cesium zinc scandium fluoride (CsZnScF6) (Imma) by ML-r²SCAN (remark: without LO-TO splitting) → top zone-centre optical mode 581 cm^-1
amorphous silicon-antimony-selenium-sulfur (37 at.% Si, 11 at.% Sb, 36 at.% Se and 16 at.% S) by ML-r2SCAN+rVV10 (remark: a learned potential made the glass) → modulus of elasticity 23.0 GPa